Machine-learning estimates, not calculations

## tetragonal ditungsten boride (211) covered by cubic iron(110)
estimated r2SCAN+rVV10 results
work of separation: 5.57 J/m²

## cubic cadmium fluoride (111) covered by fcc silver(110)
estimated r2SCAN+rVV10 results
remark: this method failed a lab check: work of separation
work of separation: 0.73 J/m²

## hexagonal YCu$_{5}$(0001) covered by tetragonal titanium aluminide (101)
estimated r2SCAN+rVV10 results
work of separation: 3.73 J/m²

## P63/mmc Ti(10-11) on R-3 CaSnF6(01-12)
estimated r2SCAN+rVV10 results
remark: this method failed a lab check: work of separation
work of separation: 3.79 J/m²

## tetragonal tantalum phosphide (001) covered by L10 platinum manganese (001)
estimated r2SCAN+rVV10 results
work of separation: 4.59 J/m²

## hexagonal Pt$_{2}$B(0001) covered by orthorhombic SrSn(111)
estimated r2SCAN+rVV10 results
work of separation: 2.54 J/m²

## cubic rubidium telluride (111) covered by CsCl-type HoHg(111)
estimated r2SCAN+rVV10 results
remark: this method failed a lab check: work of separation
work of separation: 0.6 J/m²

## hexagonal CaAgP(10$\bar{1}$0) covered by cubic niobium monoxide (100)
estimated r2SCAN+rVV10 results
remark: this method failed a lab check: work of separation
work of separation: 2.71 J/m²

## B2 VTc(111) covered by C15 LuIr$_{2}$(100)
estimated r2SCAN+rVV10 results
work of separation: 4.63 J/m²

## tetragonal CoPt(001) covered by hexagonal chromium aluminum carbide (0001)
estimated r2SCAN+rVV10 results
work of separation: 5.65 J/m²

## rhombohedral bismuth(01$\bar{1}$5) covered by cubic MgPd(111)
estimated r2SCAN+rVV10 results
work of separation: 1.99 J/m²

## P21/c MoO2(100) on R-3m PdCoO2(0001)
estimated r2SCAN+rVV10 results
work of separation: 2.93 J/m²

## cubic AuZn(111) covered by marcasite-type copper diselenide (001)
estimated r2SCAN+rVV10 results
work of separation: 1.51 J/m²

## monoclinic gallium(III) selenide (010) covered by hexagonal copper(II) sulfide (0001)
estimated r2SCAN+rVV10 results
remark: this method failed a lab check: work of separation
work of separation: 0.61 J/m²

## fcc thorium(100) covered by δ-Ni$_{2}$Si(101)
estimated r2SCAN+rVV10 results
work of separation: 3.45 J/m²

## ruthenium aluminide (110) in contact with ilmenite-structured magnesium titanate (10$\bar{1}$4)
estimated r2SCAN+rVV10 results
remark: this method failed a lab check: a work of adhesion's change between two substrates
work of separation: 1.39 J/m²